Estimates for ideal, clean interfaces

ML-estimated r2SCAN+rVV10 run on Ti₃Ge(110)/NdMg₂(110) interface finished: work of separation = 2.25 J/m²
ML-estimated r2SCAN+rVV10 run on NbPd₃(101)/Mo₅Ge₃(101) interface finished: work of separation = 4.47 J/m²
ML-estimated r2SCAN+rVV10 run on ZnSnP₂(110)/CaZrO₃(100) interface finished: work of separation = 1.31 J/m²
ML-estimated r2SCAN+rVV10 run on Pm-3m ScPd3(111) on R-3m Bi2Te2Se(0001) (remark: this method failed a lab check: work of separation) finished: work of separation = 1.34 J/m²
ML-estimated r2SCAN+rVV10 run on Pm-3m HoMg(100) on Pm-3m YbIn(100) finished: work of separation = 2.66 J/m²
ML-estimated r2SCAN+rVV10 run on Ti₅Se₄(100)/Sm₂O₂S(0001) interface (remark: this method failed a lab check: work of separation) finished: work of separation = 0.78 J/m²
ML-estimated r2SCAN+rVV10 run on corundum-type Al₂O₃(011̄2)–Ba(110) interface (remark: this method failed a lab check: a work of adhesion's change between two substrates) finished: work of separation = 0.94 J/m²
ML-estimated r2SCAN+rVV10 run on Ag(110)/InBi(001) interface finished: work of separation = 1.05 J/m²
ML-estimated r2SCAN+rVV10 run on Im-3m Mo(100) on Fm-3m PbTe(111) (remark: this method failed a lab check: work of separation) finished: work of separation = 2.45 J/m²
ML-estimated r2SCAN+rVV10 run on TaSi₂(101̄0)/NbC(100) interface finished: work of separation = 2.57 J/m²
ML-estimated r2SCAN+rVV10 run on 4H SiC(0001)A on P63mc AlN(0001)A finished: work of separation = 4.72 J/m²
ML-estimated r2SCAN+rVV10 run on Hf₃Ge₂(100)/Ba₄Sb₂O(001) interface (remark: this method failed a lab check: work of separation) finished: work of separation = 1.65 J/m²